* La$_6$Y$_2$VHgP$_2$Se$_{18}$ in P1: ML-r²SCAN+rVV10 elastic modulus c$_{13}$ 38 GPa
* Ni2ZrSi in P63/mmc: ML-DFT (r2SCAN) elastic modulus c$_{13}$ 115 GPa
* Li$_7$Mg$_4$Zn$_{64}$Cu in P$\bar{3}$m1: ML-DFT (r2SCAN) elastic modulus c$_{13}$ 43 GPa
* NiPSbO6 in P-31c: ML-r²SCAN+U elastic modulus c$_{13}$ 86 GPa